Machine-learning estimates for possibly hypothetical materials (not simulated directly)

With ML-r²SCAN+rVV10 with HSE06 band edges, we obtain for ZnSnSb₂(110) deposited on CuAlTe₂(110) a valence band discontinuity ΔE_v (positive if higher in ZnSnSb₂) of 0.69 eV.